A fitted model's guesses for known or invented materials (not first-principles results).

We ran ML-RPBE on a (01-18)-oriented ordered YGa0.5Al1.5 surface in R-3m, no. 166 and found that its adsorption energy of N by RPBE is -1.35 eV.
We ran ML-r2SCAN+rVV10 on P63/mmc TlInS2 (10-12)/P63/mmc InSe (0001) (remark: this method failed a lab check) and found that its work of separation is 0.24 J/m².
When C4H10Cl2N6O4Zn in P21/c, no. 14 is calculated with ML-r2SCAN+rVV10, the estimated band gap is 4.99 eV.
We ran ML-r2SCAN+rVV10 on Se3SnTl4 in I4/mcm, no. 140 and found that its bulk modulus is 35.3 GPa.
When O46Sc16W7 in C2/m, no. 12 is calculated with ML-PBEsol+U (remark: without LO-TO splitting), the highest zone-center phonon frequency is 896 cm⁻¹.
We ran ML-DFT-r2SCAN on amorphous Sn69In11Zn11Mg9 oxide (remark: a learned potential made the glass) and found that its static dielectric constant is 14.6.
When Si30.6Mg2.4Sr1.7O65.3 glass is calculated with ML-DFT-r2SCAN (remark: a learned potential made the glass), the formation energy is -2.93 eV/atom.
We ran ML-DFT-r2SCAN on a (21-34)-oriented ReV4 surface in R-3m, no. 166 and found that its surface energy is 3.23 J/m².
When ThHfPdZn in F-43m is calculated with ML-DFT-r2SCAN, the plasma frequency is 4.18 eV.
We ran ML-DFT-r2SCAN on Mo8Nb4Ni5Sr2 in P1, no. 1 and found that its plasma frequency is 2.21 eV.
We ran ML-r2SCAN+rVV10 with HSE06 band edges on the P63/mmc YCuO2 (10-10)/P-43m Cu3NbS4 (100) interface and found that its valence offset (film less substrate) is -0.27 eV.
We ran ML-DFT-r2SCAN on a dilute Ru solute in Mo in I-43m and found that its heat of solution from its element is 0.34 eV.